Machine-learning estimates, not calculations

| crystal | symmetry | case | method | remark | result |
|---|---|---|---|---|---|
| 4H-silicon carbide | - | As_i migration, +1 charge state | ML-DFT-r2SCAN | - | migration barrier 2.46 eV |
| HfZrO4 | Pc | Ca on Zr's site next to In on Hf's site, an ordered alloy | ML-predicted DFT-HSE06 | - | binding energy (positive if they attract) (Fermi level at the conduction band's bottom) -0.25 eV |
| germanium-I | - | bismuth–nickel defect pair (Bi_Ge–Ni_i) | ML-DFT-HSE06 | - | binding energy (positive if they attract) (between neutral defects) -0.1 eV |
| wurtzite GaN | P63mc | Se on N's site next to interstitial Li | ML-DFT-HSE06 | - | binding energy (positive if they attract) (between neutral defects) -0.35 eV |
| ordered zinc-blende Si0.5Ge0.5 | - | Cr_i migration, neutral | ML-DFT-r2SCAN | - | migration barrier 0.78 eV |
| HfO2 | Pca21 | Mn on Hf's site next to Sr on Hf's site | surrogate DFT-HSE06 | - | binding energy (positive if they attract) (Fermi level at the conduction band's bottom) -0.78 eV |
| rutile titanium dioxide | No. 136 | lanthanum–nitrogen defect pair (La_Ti–N_O) | estimated DFT-HSE06 | shallow levels aren't counted | transition level above valence band (+4/+3) 1.61 eV |
| wurtzite aluminum nitride | No. 186 | zinc–carbon defect pair (Zn_Al–C_i) | ML-DFT-HSE06 | - | binding energy (positive if they attract) (Zn_Al(-1) + C_i(+2) → Zn_Al–C_i(+1)) 1.93 eV |
| β-gallium oxide | - | vacancy-mediated zinc diffusion on the gallium sublattice, -3 charge state | ML-estimated DFT-HSE06 | - | migration barrier 2.23 eV |
| Al2O3 | C2/m | Mg migration by the interstitial mechanism, θ-phase, charge 0 | ML-estimated DFT-r2SCAN | - | migration barrier 0.64 eV |
| monoclinic ZrO2 | P21/c | Nb on Zr's site next to interstitial vanadium (V, which isn't a vacancy) | estimated DFT-HSE06 | - | binding energy (positive if they attract) (Nb_Zr(0) + vanadium_i(+1) → Nb_Zr–vanadium_i(+1)) 0.47 eV |
| α-quartz germanium dioxide | - | nitrogen–carbon defect pair (N_O–C_i) | ML-predicted DFT-HSE06 | shallow levels aren't counted | transition level above valence band (+1/0) 4.53 eV |
| A-type lanthanum oxide | - | carbon–nitrogen defect pair (C_O–N_O) | estimated DFT-HSE06 | - | binding energy (positive if they attract) (C_O(+2) + N_O(-1) → C_O–N_O(+1)) 2.04 eV |
| h-BN | P63/mmc | Be on B's site next to Na on B's site | surrogate DFT-HSE06 | - | binding energy (positive if they attract) (Be_B(0) + Na_B(0) + h⁺ → Be_B–Na_B(+1)) 2.05 eV |
| AlAs | F-43m | N migration by the vacancy mechanism, zinc-blende, on As's site, paired with a vacancy of As, charge +1 | ML-predicted DFT-HSE06 | - | migration barrier 2.74 eV |
| GaP | F-43m | Pd migration by the interstitial mechanism, zinc-blende, charge 0 | ML-predicted DFT-r2SCAN | - | migration barrier 0.4 eV |
| C54 titanium disilicide | - | vacancy-mediated zinc diffusion on the silicon sublattice | estimated DFT-r2SCAN | - | migration barrier 1.07 eV |
| diamond (carbon) | - | nitrogen–silicon defect pair (N_C–Si_C) | ML-predicted DFT-HSE06 | - | binding energy (positive if they attract) (between neutral defects) 1 eV |
| tetragonal tin monoxide | - | In_i migration, +3 charge state | ML-predicted DFT-r2SCAN | - | migration barrier 0.83 eV |
| YOF | R-3m | I migration by the interstitial mechanism, rhombohedral, charge +1 | ML-DFT-r2SCAN | - | migration barrier 1.31 eV |
| bixbyite indium oxide | - | beryllium–phosphorus defect pair (Be_In–P_O) | ML-predicted DFT-HSE06 | - | binding energy (positive if they attract) (Be_In(-1) + P_O(+1) → Be_In–P_O(0)) 1.73 eV |
| diamond cubic Si | Fd-3m | C on Si's site next to Ca on Si's site | ML-estimated DFT-HSE06 | shallow levels aren't counted | transition level above valence band (+1/0) 0.05 eV |
| rock-salt tantalum carbide | - | vacancy-mediated phosphorus diffusion on the tantalum sublattice | ML-predicted DFT-r2SCAN | - | migration barrier 4.53 eV |
| zircon-type hafnium silicate | - | Te_i migration, +2 charge state | ML-DFT-r2SCAN | - | migration barrier 0.77 eV |